TiNb<sub>5</sub>C<sub>4</sub> [C2/m, monoclinic] by ML-DFT-r2SCAN -> estimated band gap 0.0 eV
Ti<sub>8</sub>Mg<sub>2</sub>Al<sub>2</sub>N<sub>5</sub> [P3m1, trigonal] by ML-DFT-PBEsol -> estimated band gap 0.0 eV
LiYSi [P4/nmm, tetragonal] by ML-vdW-DF-cx -> estimated band gap 0.0 eV
Sr<sub>2</sub>NiCuSn<sub>4</sub> [Amm2, orthorhombic] by ML-DFT-r2SCAN -> estimated band gap 0.0 eV
BiCu2SbS4 [P21/c] by ML-r²SCAN+rVV10 -> estimated band gap 0.9 eV
V<sub>3</sub>CoN [Cmcm, orthorhombic] by ML-DFT-r2SCAN -> estimated band gap 0.0 eV
Y<sub>2</sub>(SO<sub>4</sub>)<sub>3</sub> [R-3c, rhombohedral] by ML-DFT-r2SCAN -> estimated band gap 6.4 eV
KLa<sub>2</sub>As<sub>2</sub>Se<sub>2</sub>I [P3m1, trigonal] by ML-r²SCAN+rVV10 -> estimated band gap 0.7 eV
beta-AlF<sub>3</sub> by ML-DFT-r2SCAN -> estimated band gap 7.7 eV
B3WAl2 [P-31m] by ML-DFT-r2SCAN -> estimated band gap 0.0 eV
ScLuO<sub>3</sub> [P2/c, monoclinic] by ML-DFT-r2SCAN -> estimated band gap 4.8 eV
Li2BaPbBi2 [Pmc21] by ML-r²SCAN+rVV10 -> estimated band gap 0.0 eV
Sr<sub>2</sub>ScTiO<sub>6</sub> [Cm, monoclinic] by ML-DFT-r2SCAN -> estimated band gap 0.0 eV
ZnBi [P6<sub>3</sub>/mmc, hexagonal] by ML-r²SCAN+rVV10 -> estimated band gap 0.0 eV
ZnGa<sub>2</sub>SiO<sub>6</sub> [P4<sub>2</sub>/nmc, tetragonal] by ML-DFT-r2SCAN -> estimated band gap 3.4 eV
Sr<sub>2</sub>Co<sub>3</sub>N<sub>2</sub> [Cmce, orthorhombic] by ML-DFT-r2SCAN -> estimated band gap 0.0 eV